# Estimates from a network trained on simulations for known or invented materials

When amorphous Si56La44 oxynitride with 35% N is calculated with an ML model of a learned potential, the density (d) is 4.64 g cm⁻³.
When amorphous GeSiTeSe (atomic ratio Ge:Si:Te:Se = 36:12:25:27) is calculated with an ML model of a learned potential, the density (d) is 4.56 g cm⁻³.
When amorphous SbTe (atomic ratio Sb:Te = 16:84) is calculated with an ML model of a learned potential, the density (d) is 6.06 g cm⁻³.
We ran an ML model of a learned potential on amorphous GeSbS (atomic ratio Ge:Sb:S = 27:6:67) and found that its density (d) is 2.63 g cm⁻³.
When amorphous Si68Y22Mg10 oxide is calculated with an ML model of a learned potential, the density (d) is 2.95 g cm⁻³.
We ran an ML model of a learned potential on amorphous AsSbTeSe (atomic ratio As:Sb:Te:Se = 11:29:7:53) and found that its density (d) is 5.05 g cm⁻³.
We ran an ML model of a learned potential on amorphous Si–Sc–O–N (26.1 at.% Si, 13.4 at.% Sc, 36.9 at.% O and 23.6 at.% N) and found that its density (d) is 3.04 g cm⁻³.
When amorphous Si64Sr19La17 oxide is calculated with an ML model of a learned potential, the density (d) is 3.48 g cm⁻³.
We ran an ML model of a learned potential on amorphous GaGeSiTe (atomic ratio Ga:Ge:Si:Te = 16:33:7:44) and found that its density (d) is 5.04 g cm⁻³.
When amorphous GeSbSe (atomic ratio Ge:Sb:Se = 27:10:63) is calculated with an ML model of a learned potential, the density (d) is 4.37 g cm⁻³.
When amorphous Si–Al–O–N (22.2 at.% Si, 14.8 at.% Al, 56.1 at.% O and 6.9 at.% N) is calculated with an ML model of a learned potential, the density (d) is 2.53 g cm⁻³.
We ran an ML model of a learned potential on amorphous Si–Al–O–N (21.9 at.% Si, 16.5 at.% Al, 47.4 at.% O and 14.2 at.% N) and found that its density (d) is 2.68 g cm⁻³.